Surrogate-model predictions for known or invented materials (not calculations):

With ML-r²SCAN, we obtain for triclinic TaNb₃Hg₄O₁₂ in P1̄ a heat of formation of -2.16 eV per atom.

Calculations on Rb2PdSiS4 in I4/mcm with ML-r2SCAN+rVV10 yield a heat of formation of -1.09 eV per atom.